A fitted model's guesses for materials that may not exist (not calculations).

Calculations on C6H15FN2O4 in P2_1, no. 4 with ML-r2SCAN+rVV10 shifted to the HSE06 gap yield a photon energy at which the direct absorption coefficient reaches 10 μm⁻¹ of 8.06 eV.
With ML-r2SCAN+rVV10, we obtain for C12H10GeN8 in P-1, no. 2 a cohesive energy (E_coh) of 5.02 eV atom⁻¹.